A fitted model's guesses for materials that may not exist (not calculations)

[ML-r²SCAN+U] KFe₂Mo₃O₁₂ [#2]: hole eff. mass = 30.5 m0
[ML-r2SCAN] LaSeF [#62]: hole eff. mass = 1.06 m0
[ML-r²SCAN+rVV10] KIn₄I₅ [#87]: hole eff. mass = 0.37 m0
[ML-r2SCAN] In2AlP3 [I-4m2]: hole eff. mass = 0.52 m0
[ML-r2SCAN] CaK₂O₄ [#88]: hole eff. mass = 8.3 m0
[ML-r²SCAN+U] Co₃Mn₄O₁₄ [#5]: hole eff. mass = 7.4 m0
[ML-r2SCAN] K₂TePu₃O₁₂ [#12]: hole eff. mass = 4.6 m0
[ML-r2SCAN] Sr₂Ca₂N₃ [#12]: hole eff. mass = 2.02 m0
[ML-r²SCAN+rVV10, averaged at 300 K] BiCaS2Cl [Pnma]: avg. mh* = 2.11 m0
[ML-r²SCAN+rVV10] Ba₁₁SnAs₄Se₇ [#15]: hole eff. mass = 1.97 m0
[ML-r2SCAN] SrZnP [#12]: hole eff. mass = 0.50 m0
[ML-r²SCAN, averaged at 300 K, over all directions] NaTcO₄ [#1]: avg. mh* = 12.7 m0
[ML-r2SCAN] Be₄OF₆ [#186]: hole eff. mass = 8.7 m0
[ML-r2SCAN] CsKZrF₆ [#147]: hole eff. mass = 31.1 m0
[ML-r²SCAN+rVV10] NH4NaSO4·2H2O [P212121]: hole eff. mass = 22.8 m0
[ML-r2SCAN] Ba₃MgSb₂O₉ [#164]: hole eff. mass = 2.41 m0
[ML-r²SCAN+U] SrV₂Ga₃O₇ [#29]: hole eff. mass = 6.6 m0
[ML-r²SCAN+rVV10] C8H15B9O2Ru [P21]: hole eff. mass = 21.3 m0
[ML-r²SCAN+U+rVV10] Cs₂V₃Br₈ [#12]: hole eff. mass = 19.7 m0
[ML-r²SCAN+U] CdNiF₅ [#15]: hole eff. mass = 1.96 m0
[ML-r2SCAN] Ca₂InVO₆ [#14]: hole eff. mass = 4.3 m0
[ML-r²SCAN+rVV10] Se₆H₅IO [#14]: hole eff. mass = 2.18 m0
[ML-r²SCAN+rVV10] KInSbH [#160]: hole eff. mass = 0.42 m0
[ML-r²SCAN+U] V(AsO₄)F [#19]: hole eff. mass = 12.1 m0
[ML-r²SCAN+rVV10] BaLaAgSeS2 [Cmcm]: hole eff. mass = 1.11 m0
[ML-r²SCAN+U] NiSO₄ [#31]: hole eff. mass = 5.0 m0
[ML-r²SCAN+rVV10] Li2TbYTe4 [P2/m]: hole eff. mass = 0.54 m0
[ML-r2SCAN] Li₄NbF₅ [#2]: hole eff. mass = 3.4 m0
[ML-r2SCAN] La₄Ti₃O₁₂ [#2]: hole eff. mass = 5.9 m0
[ML-r²SCAN+U+rVV10] Tl3Zn2F7 [Cmmm]: hole eff. mass = 1.51 m0
[ML-r²SCAN+rVV10] Rb₃K₂NaBr₆ [#2]: hole eff. mass = 5.6 m0
[ML-r²SCAN+rVV10] C₁₀H₁₁MnInO₈ [#4]: hole eff. mass = 25.7 m0